These calculated values have been blurred a little, so none is exact

{"formula": "indium(III) phosphide (InP)", "case": "O–H complex (O_P–H_i)", "xc": "approximate HSE06", "binding energy (positive if they attract) (Fermi level at mid-gap) [eV]": 0.58}
{"formula": "alpha-aluminium oxide", "case": "Ca–F complex (CaAl–FO)", "xc": "approximate HSE06", "binding energy (positive if they attract) (Ca_Al(-1) + F_O(+1) → Ca_Al–F_O(0)) [eV]": 1.44}
{"formula": "silicon (Si)", "case": "B–Ge complex (BSi–GeSi)", "xc": "approximate HSE06", "binding energy (positive if they attract) (B_Si(-1) + Ge_Si(0) → B_Si–Ge_Si(-1)) [eV]": -0.12}
{"formula": "aluminum arsenide (AlAs)", "case": "Te–H complex (Te_As–H_i)", "xc": "approximate HSE06", "binding energy (positive if they attract) (Fermi level at mid-gap) [eV]": 0.51}
{"formula": "monoclinic hafnium dioxide", "case": "F–vacancy complex (FO–VO)", "xc": "approximate HSE06", "binding energy (positive if they attract) (between neutral defects) [eV]": 0.36}
{"formula": "beta-silicon nitride", "case": "C–C complex (CN–CN)", "xc": "approximate HSE06", "binding energy (positive if they attract) (Fermi level at the valence band's top) [eV]": -0.16}
{"formula": "BN", "sg": "F-43m", "case": "Mg on B's site next to S on N's site", "xc": "approximate HSE06", "binding energy (positive if they attract) (Fermi level at mid-gap) [eV]": -0.25}
{"formula": "zinc(II) oxide (ZnO)", "case": "F–F complex (FO–FO)", "xc": "approximate HSE06", "binding energy (positive if they attract) (F_O(+1) + F_O(+1) → F_O–F_O(+2)) [eV]": -0.14}